# Neural-network predictions for real and hypothetical materials (not first-principles results)

Formula  Space group  Case  Method  Remark  Result
Ba2In5P5  Pnma  Si on P's site  ML-HSE06  further charges may be stable  transition level above valence band (0/-1) 0.02 eV
film of LaZn5(10-10) on hexagonal Si3N4(10-10)  -  -  ML-r2SCAN+rVV10  this method failed a lab check  work of separation 2.85 J/m²
SrF2(110)/Cu3VSe4(100) stack  -  -  ML-r2SCAN+rVV10 with HSE06 band edges  -  valence offset (film less substrate) -4.06 eV
trigonal Zr7Li2S9  #164  S_i migration, path: the easiest  ML-r2SCAN on a learned potential's paths  -  migration barrier 1.24 eV
BaYCuSeS2  Cmcm  -  ML-r2SCAN  -  shear modulus 30.7 GPa
Sr3Ti2O7(001) with a LuPd(111) overlayer  -  -  ML-r2SCAN+rVV10 with HSE06 band edges  this method failed a lab check  electron barrier 0.06 eV
triclinic TaBiO4  -  Ta-on-Bi antisite defect (TaBi)  ML-r2SCAN with HSE06 band edges  further charges may be stable  transition level above valence band (0/-1) 3.81 eV
monoclinic HfCdAc2S6 (11-2) surface  #14  -  ML-r2SCAN+rVV10  -  ionization energy 6.02 eV
SrxCa1−xTiO3 (x = 0.5)/KTaO3 heterojunction (substrate: PbSnO3(001))  -  -  an ML model of a dielectric-dependent hybrid + spin-orbit coupling  this method failed a lab check  electron barrier from the first layer into the second -0.04 eV
tetragonal In2CuAsTe2  #119  -  ML-r2SCAN+rVV10  -  mean linear thermal expansion at 300 K 7.2 ppm/K
RbBaEuMo2O10  C2/c  -  ML-r2SCAN  -  electron effective mass 36 electron masses
ScPt3 on BeTe(001)  -  -  ML-r2SCAN with HSE06 band edges  this method failed a lab check  electron barrier 1.90 eV
tetragonal Rh6InZr  #123  -  ML-r2SCAN  -  plasma frequency 4.96 eV
tetragonal AuMg3Sc4  #123  -  ML-r2SCAN  -  plasma frequency 3.32 eV
Cr2O3(0001)/SrAu2O4(112) stack, fit 2  -  -  ML-r2SCAN+rVV10 with HSE06 band edges  -  valence offset (film less substrate) -0.25 eV
triclinic C32H30O8S2  #2  -  ML-r2SCAN  -  electron effective mass 7.2 electron masses
tetragonal B2SbAs  #115  Si atom occupying a B lattice site (SiB)  ML-r2SCAN+rVV10 with HSE06 band edges  further charges may be stable  transition level above valence band (+1/0) 1.17 eV
GaAs0.5625P0.4375/Ge on GaAs(001)  -  -  ML-HSE06 + spin-orbit coupling  this method failed a lab check  electron barrier from the first layer into the second -0.23 eV
amorphous Ge62Sb8Si7S23  -  -  ML-r2SCAN with HSE06's shift  a learned potential made the glass; this method failed a lab check  estimated Tauc gap 0.51 eV
monoclinic ordered GeTe0.5S0.5  #11  neutral S vacancy (VS), S-rich limit  ML-r2SCAN+rVV10  -  formation energy 2.14 eV
InSm3VS8  R3m  (11-20) surface, from the bulk band edges  ML-HSE06  4f levels left out  ionization energy 5.68 eV
film of BaPd(010) on ZnTe(110)  -  -  ML-r2SCAN+rVV10  this method failed a lab check  work of separation 0.88 J/m²
hexagonal PtNi4Zn3Al9Y3  #186  -  ML-LDA  -  shear modulus 73 GPa
cubic GaNbTa6  #200  -  ML-r2SCAN  -  plasma frequency 3.50 eV